Machine-learning estimates, not calculations

P migration by the vacancy mechanism in NiSi (Pnma) (orthorhombic, on Ni's site, paired with a vacancy of Ni) was studied in ML-r2SCAN, where its migration barrier equals 2.17 eV.
Within estimated r2SCAN, Na(Ge) diffusing via V(Ge) in the +1 charge state in germanium is found to have a migration energy of 1.42 eV.
Within ML-estimated HSE06, N substituting for O paired with substitutional Zn on the Ga sublattice in crystalline InGaZnO4, with Ga and Zn ordered in rows (remark: shallow levels aren't counted) is found to have a +4/+3 charge-state transition energy above the VBM of 0.8 eV.
Ti substituting for Ce next to an extra, interstitial H atom in fluorite CeO2 was studied in estimated HSE06, where its complex binding energy, Ti_Ce(-1) + H_i(+1) → Ti_Ce–H_i(0) equals 0.71 eV.
Substitutional aluminum on the hafnium sublattice next to tellurium at an oxygen site in monoclinic HfO2 was studied in ML-estimated HSE06 (remark: shallow levels aren't counted), where its position of the +5/+3 level above the VBM equals 1.12 eV.
Within ML-predicted HSE06, Zn on Si's site next to a vacancy of C in 4H-SiC (P63mc) is found to have a charge-conserving binding energy for Zn_Si(-2) + v_C(+1) → Zn_Si–v_C(-1) of 2.54 eV.
Within estimated HSE06, the Cl_O-Mn_i pair in ZrSiO4 (I41/amd) (remark: shallow levels aren't counted) is found to have a +5/+4 ionization level above the VBM of 0.7 eV.
Within ML-predicted HSE06, a Be_Si substitution paired with the Si vacancy in beta-Si3N4 (P63/m) is found to have a neutral binding energy of 1.79 eV.
Within ML-estimated HSE06, interstitial Li next to interstitial Li in zinc-blende GaAs is found to have a binding energy for E_F pinned at the conduction band's bottom of -0.12 eV.
The Se_Si-V_Si pair [+2] in Si (diamond-cubic) was studied in surrogate r2SCAN, where its migration barrier equals 2.03 eV.
Within ML-predicted r2SCAN, the 0 state of C_O–V_O pair in bixbyite In2O3 is found to have a hopping barrier for long-range diffusion of 2.11 eV.
The 1NN complex of Si at a site normally held by C with one Sn atom in place of a host C atom in diamond was studied in ML-HSE06 (remark: shallow levels aren't counted), where its transition level above valence band (+1/0) equals 1.18 eV.
The Ca_Ge-Zn_Ge pair in rutile GeO2 (P42/mnm) was studied in ML-HSE06 (remark: shallow levels aren't counted), where its -3/-4 charge-state transition energy above the VBM equals 2.63 eV.
The Nb_Si-Na_i complex in α-quartz SiO2 was studied in ML-HSE06, where its binding energy for E_F pinned at the conduction band's bottom equals 0.47 eV.
The C_O-Zr_Ti complex in rutile TiO2 (P42/mnm) was studied in estimated HSE06 (remark: shallow levels aren't counted), where its +6/+4 ionization level above the VBM equals 2.13 eV.
Within ML-HSE06, Zn on La's site next to a vacancy of Al in rhombohedral LaAlO3 (R-3c) is found to have a binding energy of the -4 complex of -0.09 eV.
Fe in place of one Al atom paired with Lu in place of one Al atom in α-Al2O3 was studied in surrogate HSE06 (remark: shallow levels aren't counted), where its energy of the +2/+1 transition above the valence band top equals 0.49 eV.
Interstitial S atoms [+2] in GaSb (zinc-blende) was studied in estimated r2SCAN, where its rate-limiting migration barrier equals 0.97 eV.
Within ML-predicted HSE06, a pair made of a Cl interstitial and a vanadium interstitial in cubic cadmium telluride is found to have a binding energy (positive if they attract) (Fermi level at the valence band's top) of -0.2 eV.
Within estimated HSE06, Ge substituting for La next to a Sc atom occupying a La site in A-type La2O3 is found to have a binding energy (positive if they attract) (Ge_La(-1) + Sc_La(0) → Ge_La–Sc_La(-1)) of 0.2 eV.
Substitutional Lu on the B sublattice paired with S on the N site in BN (F-43m) was studied in ML-predicted HSE06 (remark: shallow levels aren't counted), where its ε(+2/+1) referenced to the valence band edge equals 0.16 eV.
A nearest-neighbor pair of interstitial Na and Ge at a Zn site in wurtzite ZnO was studied in estimated HSE06, where its energy released by the reaction Ge_Zn(+2) + Na_i(+1) → Ge_Zn–Na_i(+3) equals -0.97 eV.
Tin replacing a germanium atom next to a vacancy on the silicon site in zinc-blende SiGe (F-43m) (an ordered alloy) was studied in ML-predicted HSE06 (remark: shallow levels aren't counted), where its -1/-2 ionization level above the VBM equals 0.81 eV.
Ti on the Al sublattice directly beside Li substituting for Al in zinc-blende AlAs (F-43m) was studied in estimated HSE06 (remark: shallow levels aren't counted), where its (+1/0) level measured from the valence band maximum equals 0.05 eV.